Learned estimates of DFT results (not calculations).

V in Ir at 600 K by ML-r2SCAN meta-GGA -> grain-boundary segregation free energy ΔG_seg -0.14 eV
Pd alloyed with Zn (T = 500 K) by ML-r2SCAN meta-GGA -> grain-boundary segregation free energy ΔG_seg -0.12 eV
Ag alloyed with Bi (T = 600 K) by ML-r2SCAN meta-GGA -> grain-boundary segregation free energy ΔG_seg -0.33 eV
Cu alloyed with P (T = 650 K) by ML-r2SCAN meta-GGA -> grain-boundary segregation free energy ΔG_seg -0.85 eV
Ag alloyed with Ba (T = 400 K) by ML-r2SCAN meta-GGA -> grain-boundary segregation free energy ΔG_seg -1.46 eV
Ni alloyed with Ti (T = 850 K) by ML-r2SCAN meta-GGA -> grain-boundary segregation free energy ΔG_seg -0.38 eV
Te in Cu at 700 K by ML-r2SCAN meta-GGA -> grain-boundary segregation free energy ΔG_seg -0.93 eV
Ag alloyed with K (T = 600 K) by ML-r2SCAN meta-GGA -> grain-boundary segregation free energy ΔG_seg -0.82 eV
Pt alloyed with Mg (T = 850 K) by ML-r2SCAN meta-GGA -> grain-boundary segregation free energy ΔG_seg 0.05 eV
P in Al at 750 K by ML-r2SCAN meta-GGA -> grain-boundary segregation free energy ΔG_seg -0.57 eV
Cu alloyed with Au (T = 400 K) by ML-r2SCAN meta-GGA -> grain-boundary segregation free energy ΔG_seg -0.34 eV
Si in Ni at 450 K by ML-r2SCAN meta-GGA -> grain-boundary segregation free energy ΔG_seg -0.42 eV